Surrogate-model predictions

surrogate r2SCAN+rVV10 run on YSe(100)/NbGe2(10-10) stack finished: separation work = 1.86 J m-2
surrogate r2SCAN+rVV10 run on P4132 Ta3Al2C(100) on R-3c Ni3C(10-14) finished: separation work = 5.09 J m-2